Estimated by a model fitted to DFT

{"compound": "Fm-3m KH(110) on P-4m2 AlInP2(112) [zincblende (110)]", "method": "estimated r²SCAN+rVV10", "work of separation (WoS) [J m-2]": 1.32}
{"compound": "Fd-3m ScNi2(100) on Im-3m W(100)", "method": "estimated r²SCAN+rVV10", "work of separation (WoS) [J m-2]": 4.94}
{"compound": "SnSe (100) [Pnma]/La2O2Se (01-11) [P-3m1]", "method": "estimated r²SCAN+rVV10", "work of separation (WoS) [J m-2]": 0.49}
{"compound": "Fm-3m Ir(100) on I4/mmm La2BiO2(103)", "method": "estimated r²SCAN+rVV10", "work of separation (WoS) [J m-2]": 2.48}
{"compound": "Al (111) [Fm-3m]/ZrC (100) [Fm-3m]", "method": "estimated r²SCAN+rVV10", "work of separation (WoS) [J m-2]": 2.2}
{"compound": "Ni3Se2 (10-11) [R32]/BaTiO3 (100) [P4mm]", "method": "estimated r²SCAN+rVV10", "remark": "this method failed a lab check: work of separation", "work of separation (WoS) [J m-2]": 0.56}
{"compound": "R-3m KErS2(0001) on Pnnm Bi2O2S(021)", "method": "estimated r²SCAN+rVV10", "work of separation (WoS) [J m-2]": 0.6}
{"compound": "R-3c NdAlO3(0001) on Fm-3m HfO2(111)", "method": "estimated r²SCAN+rVV10", "work of separation (WoS) [J m-2]": 1.34}